Estimated by a model fitted to DFT

Q: What does ML-HSE06 give for Lu at the Hf position paired with a Mn interstitial defect (Lu_{Hf}–Mn_{i}) in m-HfO2?
A: The complex binding energy for (Lu_{Hf}–Mn_{i})^•••• formed from Lu_{Hf}′ + Mn_{i}^••••• (positive means attraction) is 1.39 eV.